Machine-learning estimates, not calculations

crystal  theory  remark  result
F-43m GaAs(110) on Pm-3m Ca3BiN(110)  ML-predicted r²SCAN+rVV10  -  work of separation (WoS) 0.8 J/m²
HfB12(110)/YbHg(100) interface  ML-predicted r²SCAN+rVV10  -  work of separation (WoS) 3.3 J/m²
P21/m HfSe3(10-1) on F-43m InP(110)  ML-predicted r²SCAN+rVV10  -  work of separation (WoS) 0.6 J/m²
HfSiS(001)/WSi2(001) interface  ML-predicted r²SCAN+rVV10  -  work of separation (WoS) 0.9 J/m²
P6/mmm TaB2(0001) on R-3m Tl2O(0001)  ML-predicted r²SCAN+rVV10  this method failed a lab check: work of separation  work of separation (WoS) 1.4 J/m²
CuZn(110)/CdF2(111)  ML-predicted r²SCAN+rVV10  this method failed a lab check: a work of adhesion's change between two substrates  interfacial cleavage energy 0.7 J/m²
Pnnm Zr2Se(010) on Fm-3m Rb2TeCl6(111)  ML-predicted r²SCAN+rVV10  this method failed a lab check: work of separation  work of separation (WoS) 1.8 J/m²
Nb3Te(111)/CaMg2As2(0001) interface  ML-predicted r²SCAN+rVV10  this method failed a lab check: work of separation  work of separation (WoS) 2.2 J/m²
Lu(0001)/ZrCoBi(110) interface  ML-predicted r²SCAN+rVV10  this method failed a lab check: work of separation  work of separation (WoS) 2.8 J/m²
orthorhombic perovskite BaTiO3(010)/CaMg2Sb2(0001) interface  ML-predicted r²SCAN+rVV10  -  work of separation (WoS) 1 J/m²
P63/mmc BN(0001) on P212121 KAs(010)  ML-predicted r²SCAN+rVV10  -  work of separation (WoS) 0.2 J/m²
Fddd RuAl2(111) on Fm-3m CaO(100)  ML-predicted r²SCAN+rVV10  -  work of separation (WoS) 1.4 J/m²